Task: estimate the ML-r²SCAN+rVV10 with HSE06 band edges result for I4mm Pb2ZrTiO6(110) [perovskite (100)] on P4/nmm SnO(001).
Answer: band offset CBM(Pb2ZrTiO6) − CBM(SnO) 1.95 eV

Q: What does ML-r²SCAN+rVV10 give for Rb18SrCa2H24 [No. 13]?
A: The atomisation energy per atom is 2.06 eV per atom.

Q: What does ML-r2SCAN meta-GGA give for BaSe [No. 131]?
A: The elastic stiffness C33 is 108 GPa.

Task: estimate the ML-r²SCAN shifted to the HSE06 gap result for K5Pr4Si4S16F [I-4].
Answer: Abbe number 18.6